Surrogate-model predictions

| compound | case | method | binding energy of the complex formed via Re_Mg(0) + v_Mg(-2) → Re_Mg–v_Mg(-2) [eV] |
|---|---|---|---|
| rock-salt MgO | complex of Re substituting for Mg and a vacancy on the Mg site | ML-predicted HSE06 | 0.31 |